Within ML-BEEF-vdW, on RPBE's structures, the Y₃Pd₂Au₃ (112̄1) surface (P6̄2m) is found to have a BEEF-vdW-computed energy of adsorption for OH of -1.85 eV.
The (110) surface of MnZn2 (Immm) was studied in ML-RPBE, where its RPBE ΔE_ads(*O) equals -0.13 eV.
Within ML-r2SCAN meta-GGA, the Pd₂Si (112̄1) surface (P6̄2m) is found to have a CO adsorption energy (r2SCAN) of -1.38 eV.
Within ML-RPBE, the Ba₂SnS₃ (201̄) surface (C2/c) is found to have a RPBE ΔE_ads(*H) of 0.96 eV.
Within an ML model of the study of adsorption in HSE06+D4 (starting from r2SCAN+rVV10's structures), the (001) surface of TaNi4Al3 (Pmmn) is found to have a ΔE_ads of H (HSE06-D4) of -0.73 eV.
Within ML-r2SCAN meta-GGA, the Li₆Ga₃Bi₃Pd₃Se₈ (001) surface (Cm) is found to have a CH₃ adsorption energy (r2SCAN) of 0.68 eV.
the LaMgAu₂Zn (110) surface (I4̄m2) was studied in ML-r2SCAN meta-GGA, where its NH₃ adsorption energy (r2SCAN) equals -0.92 eV.
the La₂Cu₅Al₁₂ (011̄5) surface (R3̄m) was studied in ML-RPBE, where its E_ads of OH (RPBE) equals -1.24 eV.
the Zr₅Pt₅Cu₂Au₈ (010) surface (P2/c) was studied in ML-RPBE, where its RPBE ΔE_ads(*H) equals -0.16 eV.
Within an ML model of the study of adsorption in HSE06 (starting from r2SCAN's structures), the SrSnO₃ (121) surface (Pnma) is found to have an adsorption energy E_ads of H at the HSE06 level of -0.85 eV.
Within ML-r2SCAN meta-GGA, the (210) surface of VNiP (Pnma) is found to have a CO adsorption energy (r2SCAN) of -1.67 eV.
the Pa₂LaN₃ (101̄4) surface (P3̄m1) was studied in ML-RPBE, where its RPBE ΔE_ads(*H) equals -0.42 eV.
the W₃Os₂Si₅ (001) surface (P2₁2₁2₁) was studied in ML-RPBE, where its RPBE ΔE_ads(*N) equals -0.71 eV.
The (01-12) surface of Ta4Tl3Ge3S14 (R-3) was studied in an ML model of the study of adsorption in HSE06 (starting from r2SCAN's structures), where its adsorption energy E_ads of CH₃ calculated with the HSE06 hybrid functional equals 0.49 eV.
the RhPt₄Cu₃ (101̄1) surface (R3̄m) was studied in ML-RPBE, where its RPBE ΔE_ads(*C) equals 2.06 eV.
Within an ML model of the study of adsorption in HSE06+D4 (starting from r2SCAN's structures), the RaNiTeIr₆ (112̄3) surface (P312) is found to have a ΔE_ads of H (HSE06-D4) of -0.97 eV.
the IrZnSn (112) surface (P4₂/mmc) was studied in an ML model of the study of adsorption in HSE06 (starting from r2SCAN+rVV10's structures), where its adsorption energy E_ads of CO calculated with the HSE06 hybrid functional equals -1.89 eV.
the Y₂Co₁₅Rh₂ (101̄1) surface (R3̄m) was studied in ML-r2SCAN meta-GGA, where its r²SCAN ΔE_ads(F) equals -1.92 eV.
Within an ML model of the study of adsorption in HSE06 (starting from r2SCAN's structures), the (001) surface of In2Se3 (Fddd) is found to have an adsorption energy E_ads of CO calculated with the HSE06 hybrid functional of -0.24 eV.
the PtBa (213̄0) surface (P6₃/mmc) was studied in ML-RPBE, where its RPBE ΔE_ads(*O) equals -0.18 eV.
Within an ML model of the study of adsorption in HSE06+D4 (starting from r2SCAN+rVV10's structures), the ScNi₄P₃ (102) surface (P4/mmm) is found to have a ΔE_ads of Cl (HSE06-D4) of -1.54 eV.
Within ML-r2SCAN meta-GGA, the LiSr₂Mg (112̄0) surface (R3) is found to have a r²SCAN ΔE_ads(O) of -2.92 eV.
the Cu₃AsPd₂N₂ (101) surface (I4̄2m) was studied in ML-BEEF-vdW, on RPBE's structures, where its BEEF-vdW-computed energy of adsorption for CO equals -1.18 eV.
The (11-3) surface of SrCa6Ir (C2/c) was studied in ML-RPBE, where its E_ads of CO (RPBE) equals -1.39 eV.